Estimates from a network trained on simulations for known or invented materials (not first-principles results)

Q: What does ML-r2SCAN+U and HSE06 give for copper manganese oxide (Cu<sub>2</sub>Mn<sub>2</sub>O<sub>7</sub>) [C2/c]?
A: The ε(0) is 9.3.

Task: estimate the ML-r2SCAN and r2SCAN+rVV10 result for potassium magnesium gallium phosphide (K<sub>8</sub>Mg<sub>2</sub>GaP<sub>29</sub>) [Cc].
Answer: ε(0) 8.1

Q: What does ML-r2SCAN give for AgYCdSe<sub>2</sub>S [Cmcm]?
A: The ε(0) is 17.8.

Task: estimate the ML-r2SCAN result for calcium yttrium copper telluride (CaYCuTe<sub>3</sub>) [Cmcm].
Answer: ε(0) 18.0